Estimates from a network trained on simulations for materials that may not exist (not simulated directly).

## fcc rhodium, dilute solid solution of indium
ML-r²SCAN results
enthalpy of solution from the pure element: -0.41 eV

## cubic AuBa (210) (space group No. 221)
ML-r²SCAN results
work function Φ: 2.36 eV

## monoclinic CuCa2Sr4Ge4O13 (space group No. 14)
ML-r2SCAN+U results
remark: without LO-TO splitting
highest phonon wavenumber at q = 0 (without LO–TO splitting): 816 cm⁻¹

## tetragonal Ti5Ge3 (space group No. 140)
ML-r²SCAN results
electrical resistivity at 300 K: 85 uOhm cm

## PdTe(10-10) (P6_3/mmc)/SrBi2Ta2O9(100) (Cmc2_1) interface
ML-r2SCAN+rVV10 with HSE06 band edges results
remark: this method failed a lab check
n-type Schottky barrier: 0.75 eV

## K0.5Ag0.5TaO3/SrZrO3 on Ba0.5Pb0.5TiO3(001)
an ML model of a dielectric-dependent hybrid+SOC results
remark: this method failed a lab check
conduction band discontinuity ΔEc (positive if higher in the second layer): 1.77 eV

## monoclinic CuTePdPtI4 (space group No. 10)
ML-r2SCAN+rVV10 results
remark: without LO-TO splitting
highest phonon wavenumber at q = 0 (without LO–TO splitting): 226 cm⁻¹

## monoclinic InBiO4 (010) (space group No. 13), from the bulk band edges
ML-r²SCAN results
ionization energy: 7.75 eV

## tetragonal Ir5RuV4 (space group No. 123)
ML-r²SCAN results
bare plasma frequency ωpl: 6.00 eV

## monoclinic C11H9BrN4S (space group No. 14)
ML-HSE06 results
optical dielectric constant: 3.12

## tetragonal Co3NiP12Pt2Au3 (space group No. 139)
ML-r²SCAN results
G-modulus: 79 GPa

## interface between TiZn2 and SiGe(110)
ML-r²SCAN results
specific interfacial energy: 0.58 J m⁻²

## orthorhombic Au4Ga3Mn (100) (space group No. 71)
ML-r²SCAN results
work function Φ: 4.56 eV

## LaNi2Sn (space group Fm-3m), neutral La vacancy, La-rich
ML-r²SCAN results
E_form: 1.18 eV

## triclinic Li2Cs2SiO4 (space group No. 2)
ML-r²SCAN results
predicted band gap: 4.77 eV

## C16H12K2O6 (space group P21/c), N on O's site
ML-r2SCAN+rVV10 with HSE06 band edges results
remark: further charges may be stable
acceptor ionization energy (0/−): 2.77 eV